Machine-learning estimates, not calculations

Compound	Symmetry	Case	Theory	Remark	Result
Si2N2O (disilicon dinitride oxide)	Cmc2_1	pair made of a C substitutional on N and a Te substitutional on N	estimated HSE06	-	binding energy (positive if they attract) (C_N(-1) + Te_N(-1) → C_N–Te_N(-2)) -0.16 eV
hexagonal boron nitride	-	migration of the Pd interstitial, 2+ charge state	ML-predicted HSE06	-	migration barrier 0.46 eV
fluorite calcium difluoride	-	pair made of interstitial Be and interstitial N	ML-estimated HSE06	-	binding energy (positive if they attract) (between neutral defects) 3.23 eV
monoclinic hafnium dioxide	-	pair made of a Ba substitutional on Hf and a native O interstitial	ML-estimated HSE06	-	binding energy (positive if they attract) (between neutral defects) 1.6 eV
hexagonal lanthanum(III) oxide	-	diffusion of O-site Br via O vacancies, 3+ charge state	estimated r2SCAN	-	migration barrier 1.73 eV
GaP (gallium(III) phosphide)	-	pair made of an Ag substitutional on Ga and a Nb substitutional on Ga	ML-estimated HSE06	shallow levels aren't counted	transition level above valence band (+1/0) 0.33 eV
bixbyite indium sesquioxide	Ia-3	pair made of interstitial Cu and interstitial H	ML-estimated HSE06	-	binding energy (positive if they attract) (Fermi level at the conduction band's bottom) -0.11 eV
rutile titania	-	pair made of a C substitutional on O and a La substitutional on Ti	estimated HSE06	-	binding energy (positive if they attract) (C_O(+6) + La_Ti(-1) → C_O–La_Ti(+5)) 0.75 eV
2H-molybdenum(IV) sulfide	-	pair made of a La substitutional on Mo and a Te substitutional on S	ML-HSE06	-	binding energy (positive if they attract) (La_Mo(+1) + Te_S(0) → La_Mo–Te_S(+1)) 0.42 eV
α-aluminium oxide	R-3c	pair made of a Sb substitutional on Al and a Ti substitutional on Al	ML-estimated HSE06	-	binding energy (positive if they attract) (Sb_Al(+2) + Ti_Al(+1) → Sb_Al–Ti_Al(+3)) -0.78 eV
GaN (gallium(III) nitride)	-	pair made of a B substitutional on Ga and a B substitutional on Ga	ML-HSE06	-	binding energy (positive if they attract) (B_Ga(0) + B_Ga(0) → B_Ga–B_Ga(0)) -0.05 eV
wurtzite AlN	P63mc	As on N's site next to interstitial Na	surrogate HSE06	-	binding energy (positive if they attract) (As_N(+2) + Na_i(+1) → As_N–Na_i(+3)) -0.64 eV
diamond (carbon)	-	pair made of interstitial Cl and interstitial Cl	ML-predicted HSE06	shallow levels aren't counted	transition level above valence band (+1/0) 2.53 eV
beta-Ga2O3	C2/m	vacancy of O next to interstitial vanadium (V, which isn't a vacancy)	surrogate HSE06	shallow levels aren't counted	transition level above valence band (+1/0) 3.83 eV
Mo	Im-3m	O migration by the vacancy mechanism, bcc, on Mo's site, paired with a vacancy of Mo	surrogate r2SCAN	-	migration barrier 1.32 eV
CuAu-type In0.5Ga0.5As	-	pair made of a Ta substitutional on In and a Zr substitutional on In, an ordered alloy	ML-predicted HSE06	-	binding energy (positive if they attract) (Fermi level at mid-gap) -0.28 eV
MgO (magnesia)	-	pair made of interstitial F and interstitial Ni	estimated HSE06	-	binding energy (positive if they attract) (F_i(0) + Ni_i(+2) → F_i–Ni_i(+2)) 1.05 eV
ordered crystalline indium gallium zinc oxide	-	migration of the P interstitial, 1- charge state	estimated r2SCAN	-	migration barrier 0.97 eV
monoclinic ZrO2	P21/c	B on Zr's site next to interstitial Cu	estimated HSE06	-	binding energy (positive if they attract) (B_Zr(-1) + Cu_i(-1) → B_Zr–Cu_i(-2)) 1.65 eV
4H-carborundum	-	diffusion of C-site Zn via C vacancies, 4- charge state	estimated r2SCAN	-	migration barrier 4.05 eV
ordered Hf0.5Zr0.5O2	Pc	pair made of a Li substitutional on Hf and a Li substitutional on Hf, an ordered alloy	ML-predicted HSE06	-	binding energy (positive if they attract) (Fermi level at the host's own trapped hole's level) 1.05 eV
tetragonal strontium titanium oxide	-	diffusion of O-site F via O vacancies, 1+ charge state	ML-estimated HSE06	-	migration barrier 1.91 eV
ZnO (zinc(II) oxide)	-	pair made of a Ba substitutional on Zn and a Na substitutional on Zn	ML-predicted HSE06	-	binding energy (positive if they attract) (Fermi level at mid-gap) 0.08 eV
ZrSiO4 (zirconium orthosilicate)	I4_1/amd	pair made of an In substitutional on Si and a Sr substitutional on Zr	ML-estimated HSE06	shallow levels aren't counted	transition level above valence band (-2/-3) 1.62 eV
ZnSe (zinc(II) selenide)	-	pair made of a Si substitutional on Zn and interstitial Fe	estimated HSE06	shallow levels aren't counted	transition level above valence band (+3/+2) 0.7 eV
rutile stannic oxide	-	pair made of a Mn substitutional on Sn and a native O interstitial	ML-predicted HSE06	-	binding energy (positive if they attract) (Mn_Sn(+1) + O_i(+2) → Mn_Sn–O_i(+3)) 0.14 eV
α-quartz silicon dioxide	-	migration of the Fe interstitial, 3+ charge state	ML-predicted r2SCAN	-	migration barrier 0.25 eV
Si (elemental silicon)	-	pair made of an Ag substitutional and interstitial Fe	ML-HSE06	-	binding energy (positive if they attract) (Fermi level at the valence band's top) 0.71 eV
ceria (CeO2)	Fm-3m	Al on Ce's site next to Ni on Ce's site	ML-estimated HSE06	shallow levels aren't counted	transition level above valence band (-1/-2) 1.59 eV
Ge (germanium)	-	pair made of a Cu substitutional and an In substitutional	ML-estimated HSE06	-	binding energy (positive if they attract) (Fermi level at the conduction band's bottom) -0.1 eV
rhombohedral yttrium oxide fluoride	-	migration of the S interstitial, 2- charge state	ML-predicted r2SCAN	-	migration barrier 1.6 eV
GaAs (gallium(III) arsenide)	-	pair made of a Si substitutional on Ga and a Te substitutional on As	ML-HSE06	-	binding energy (positive if they attract) (Si_Ga(+1) + Te_As(+1) → Si_Ga–Te_As(+2)) -0.51 eV